| compound | symmetry | method | electronic permittivity by r2SCAN |
|---|---|---|---|
| Rb2CaZn2O4 | C2/m | ML-r²SCAN | 3.4 |